# Neural-network predictions for known or invented materials (not first-principles results)

- monoclinic ordered AgScTe0.5Se1.5 (C2), Se-on-Sc antisite (Se_{Sc}): ML-HSE06 (remark: further charges may be stable) transition level above valence band (0/-1) 0.66 eV
- GaY4Se8 (P321): ML-HSE06 estimated band gap 0.00 eV
- Nb4V2Si5 (Ibam), Nb and V on each other's sites, charge: 0: ML-r2SCAN energy to exchange two nearby atoms 0.36 eV
- tetragonal Ba4Sb2O(001)/cubic ZnSe(100) heterojunction, coincidence cell 2: ML-r²SCAN+rVV10 with HSE06 band edges valence offset (film less substrate) 1.31 eV
- Pt2Sn3/CdS(000-1) metal-semiconductor junction: ML-r²SCAN with HSE06 band edges (remark: this method failed a lab check) electron barrier 0.43 eV
- YAu7In24N32 (Cm), (110) surface: ML-r2SCAN surface energy 1.14 J/m²
- CaZrIrO6 (P-31c): ML-r²SCAN+U and HSE06 static dielectric constant 19.0
- crystalline WTa on top of amorphous ZrO2: ML-r2SCAN (remark: a learned potential made the glass; this method failed a lab check) effective work function 3.78 eV
- monoclinic CdAu2GeSe2S2 (C2): ML-HSE06 estimated band gap 1.95 eV
- Pm-3n V3Sb(110) on P63/mmc Cr2AlC(0001): ML-r²SCAN+rVV10 (remark: this method failed a lab check) work of separation 5.41 J/m²
- NiP on ZnTe(001): ML-r²SCAN with HSE06 band edges (remark: this method failed a lab check) electron barrier 1.32 eV
- bilayer CdCl2: ML-r²SCAN+rVV10 (remark: this method failed a lab check) work of separation 0.181 J/m²